Formula  Space group  Method  Magnitude of the valence-band spin splitting [meV]
Sc3TeSBr11  C2, no. 5  ML-r²SCAN with spin–orbit coupling  42.47
Cd2ICl3  C2/m, no. 12  ML-r²SCAN with spin–orbit coupling  0.00